Estimates, from a fitted model

<!-- La8In2S15 ML-estimated fundamental gap: 2.14 eV -->
Right, the ML-estimated band gap of Ni0.86Sb0.14O is 3.33 eV.
This thesis concerns Nd8Sb2S15, which has an ML-estimated band gap energy of 2.7 eV.
Likewise, InP0.61Sb0.39 possesses an ML-estimated bandgap of 0.52 eV.